Approximate values: calculated results with some random noise added.

In the case of the 2D heterostructure tin disulfide/Mo$_x$W$_{1-x}$S$_2$ (x = 0.75) (remark: this method failed a lab check: barrier for holes), the valence-band offset (Mo$_{0.75}$W$_{0.25}$S$_2$ minus SnS$_2$) from approximate r²SCAN+rVV10 with HSE06 band edges is 1.75 eV.
With exchange and correlation described by approximate r²SCAN+rVV10 with HSE06 band edges, the valence-band offset (ZrSeS minus HfSeS) for the 2D heterostructure HfSeS/ZrSeS (remark: this method failed a lab check: barrier for holes) is about 0.3 eV.
Evaluating the valence-band offset (Mo$_{0.75}$W$_{0.25}$S$_2$ minus PbI$_2$) for the 2D heterostructure lead iodide/Mo$_x$W$_{1-x}$S$_2$ (x = 0.75) (remark: this method failed a lab check: barrier for holes) with approximate r²SCAN+rVV10 with HSE06 band edges gives 0.94 eV.
According to approximate r²SCAN+rVV10 with HSE06 band edges, the valence-band offset (WSeTe minus WS$_2$) for WS2 on WSeTe (remark: this method failed a lab check: barrier for holes) equals about 1.31 eV.
For the 2D heterostructure hafnium nitride iodide/hafnium disulfide (remark: this method failed a lab check: barrier for holes), the valence-band offset (HfS$_2$ minus HfNI) expected from approximate r²SCAN+rVV10 with HSE06 band edges is -1.26 eV.
Approximate r²SCAN+rVV10 with HSE06 band edges puts the valence-band offset (MoO$_3$ minus PtS$_2$) for the 2D heterostructure platinum disulfide/molybdenum trioxide (remark: unreliable, as it has next to no gap; this method failed a lab check: barrier for holes) at about -2.4 eV.
If you need the valence-band offset (PtTe$_2$ minus Mo$_{0.75}$W$_{0.25}$Te$_2$) for the 2D heterostructure Mo$_x$W$_{1-x}$Te$_2$ (x = 0.75)/platinum ditelluride (remark: this method failed a lab check: barrier for holes), approximate r²SCAN+rVV10 with HSE06 band edges gives 0.22 eV.
In this work, the valence-band offset (PtTe$_2$ minus PdS$_2$) for PdS2 on PtTe2 (remark: this method failed a lab check: barrier for holes) at the approximate r²SCAN+rVV10 with HSE06 band edges level is 2.24 eV.
For the 2D heterostructure cadmium iodide/copper tungsten sulfide (remark: this method failed a lab check: barrier for holes), the valence-band offset (Cu$_2$WS$_4$ minus CdI$_2$) at the approximate r²SCAN+rVV10 with HSE06 band edges level of theory is 0.27 eV.
Here the valence-band offset (WSTe minus Mo$_{0.25}$W$_{0.75}$S$_2$) for the 2D heterostructure Mo$_x$W$_{1-x}$S$_2$ (x = 0.25)/WSTe (remark: this method failed a lab check: barrier for holes) is given by approximate r²SCAN+rVV10 with HSE06 band edges as about 1.89 eV.
The valence-band offset (InSe minus GaGeTe) for the 2D heterostructure gallium germanium telluride/indium monoselenide (remark: this method failed a lab check: barrier for holes), according to approximate r²SCAN+rVV10 with HSE06 band edges, is -1.09 eV.
Property: valence-band offset (GaGeTe minus In$_2$Se$_3$-tet); system: the 2D heterostructure In2Se3-tet/gallium germanium telluride (remark: this method failed a lab check: barrier for holes); approximate r²SCAN+rVV10 with HSE06 band edges value: 0.05 eV.
